Output of a DFT surrogate for materials that may not exist (not calculations)

crystal	space group	functional	result
BaMg2Bi2	P-3m1	ML-HSE06, on the structure from r²SCAN+rVV10	ε_∞ (HSE06) 10.4
Zn2Fe3BO8	R-3m, No. 166	ML-HSE06, on the structure from r²SCAN+U	clamped-ion dielectric permittivity ε(∞) 4.43